A fitted model's guesses for materials that may not exist (not calculations).

Calculations on C14H15N3Se (space group P-1) with ML-r2SCAN+rVV10 yield an energy offset between the first and second valence bands of 0.025 eV. Calculations on orthorhombic Ca3In2P4 (space group Pnnm, No. 58) with ML-r2SCAN+rVV10 yield a gravimetric heat capacity at constant volume (298 K) of 0.437 J g⁻¹ K⁻¹.